Machine-learning estimates, not calculations

Formula & Method & Remark & Work of separation [J/m²] \\
\hline
KHoS2(10-14) on ZnGeN2(010) & surrogate r2SCAN+rVV10 & - & 0.86 \\
I4/mcm Co2B(101) on C2/c Nb2O5(001) & surrogate r2SCAN+rVV10 & this method failed a lab check: work of separation & 1.36 \\
Al(001)/Ta-terminated tungsten carbide-structured TaN(10−11) & surrogate r2SCAN+rVV10 & this method has passed no lab check, and failed one on pairs that react & 3.54 \\
RbBr(110) on BaF2(110) & surrogate r2SCAN+rVV10 & - & 0.31 \\
MoP(0001) on Fe4N(111) & surrogate r2SCAN+rVV10 & - & 5.29 \\
Nb3Pt(100) on AgTaF6(001) & surrogate r2SCAN+rVV10 & this method failed a lab check: work of separation & 1.89 \\
Ti3O(10-10) on Al4CO4(110) & surrogate r2SCAN+rVV10 & this method failed a lab check: work of separation & 2.28 \\
ScSe(100) on Zr(0001) & surrogate r2SCAN+rVV10 & - & 2.16 \\
P21/m Nb2Se3(10-1) on Pm-3m PrMg(111) & surrogate r2SCAN+rVV10 & - & 1.63 \\
P-6m2 MoP(10-11) on Pnma SrCaGe(001) & surrogate r2SCAN+rVV10 & this method failed a lab check: work of separation & 1.82 \\
Ba2TiO4(001) on KHgF3(110) & surrogate r2SCAN+rVV10 & - & 0.78 \\
Nb2B3(010) on Zr(10-10) & surrogate r2SCAN+rVV10 & - & 4.21 \\
WS2(0001) on SrMg2Bi2(0001) & surrogate r2SCAN+rVV10 & - & 0.39 \\
Fm-3m YB12(100) on P4/nmm BiOF(001) & surrogate r2SCAN+rVV10 & this method failed a lab check: work of separation & 0.97 \\
SnTe(110) on YAlO3(001) & surrogate r2SCAN+rVV10 & - & 0.56 \\
Pd(100) on Ru2Si(100) & surrogate r2SCAN+rVV10 & - & 4.2 \\